Properties predicted by machine learning for known or invented materials (not calculations)

ML-DFT (PBEsol) gives Ca2Pd in Pnma an electrical resistivity at 300 K of 18.4 micro-ohm cm.

ML-r²SCAN+rVV10 predicts that H6IrLiMg (1 1 0) in F-43m has an ionization potential (IP) of 6.44 eV.